Approximate values from a learned model (not simulated directly):

[ML-r²SCAN] monoclinic LaCaSbF [P2_1/m]: E_coh = 4.69 eV/atom
[ML-r²SCAN] orthorhombic Ni3Ag2B2 [Cmmm], (001) surface: mean of the two principal surface stresses (tension positive) = 1.33 N/m
[ML-r²SCAN] monoclinic sodium zinc orthosilicate [Pc]: electron polaron coupling constant α = 2.10
[ML-r²SCAN] orthorhombic La2Pd3As [Fmmm]: ρ0 × λ = 47.8 ×10⁻¹⁶ Ω m²